Formula	Method	Remark	Ideal work of separation (W$_{sep}$) [J/m^2]
tetragonal NbRu(110) grown on cubic strontium titanate (110)	ML-r2SCAN+rVV10	this method failed a lab check	2.3
cubic LuMg(100) grown on orthorhombic copper diselenide (010)	ML-r2SCAN+rVV10	this method failed a lab check	4.8
cubic barium oxide (100) grown on cubic potassium chloride (110), lattice match 2	ML-r2SCAN+rVV10	this method failed a lab check	0.3
cubic aluminum antimonide (110) grown on cubic cadmium selenide (110), lattice match 3	ML-r2SCAN+rVV10	this method failed a lab check	1.3
α-Ti$_{3}$SiC$_{2}$(0001) grown on trigonal Hf$_{2}$N$_{2}$S(0001)	ML-r2SCAN+rVV10	this method failed a lab check	3.7
hexagonal molybdenum diselenide (0001) grown on hexagonal tungsten diboride (10$\bar{1}$2)	ML-r2SCAN+rVV10	this method failed a lab check	0.8
tetragonal magnesium hydride (100) grown on rhombohedral thallium(I) oxide (0001)	ML-r2SCAN+rVV10	this method failed a lab check	0.2
ferroelectric orthorhombic hafnium oxide (110) grown on cubic barium zirconate (110)	ML-r2SCAN+rVV10	this method failed a lab check	2.3
P4/mmm FePt(101) on I4/mcm Zr2Si(101)	ML-r2SCAN+rVV10	this method failed a lab check	3.7
tetragonal zinc diphosphide (001) grown on rhombohedral Ba$_{3}$Nb$_{2}$O$_{8}$(01$\bar{1}$2)	ML-r2SCAN+rVV10	this method failed a lab check	0.8
cubic RbHgF$_{3}$(110) grown on tetragonal Cu$_{2}$CdSiTe$_{4}$(103), lattice match 2	ML-r2SCAN+rVV10	this method failed a lab check	1.0
Fm-3m SnF3(100) on Fm-3m CdF2(110), fit 2	ML-r2SCAN+rVV10	this method failed a lab check	0.7
tetragonal SmSF(001) grown on cubic indium phosphide (100), lattice match 2	ML-r2SCAN+rVV10	this method failed a lab check	0.9
cubic Co$_{2}$MnGa(100) grown on orthorhombic perovskite yttrium scandate (100)	ML-r2SCAN+rVV10	this method failed a lab check	1.8
P63/mmc CuAlO2(10-10) on Cmcm NbB(010)	ML-r2SCAN+rVV10	this method failed a lab check	2.3
L12 ScRh$_{3}$(100) grown on orthorhombic Ti$_{9}$Se$_{2}$(010)	ML-r2SCAN+rVV10	this method failed a lab check	3.9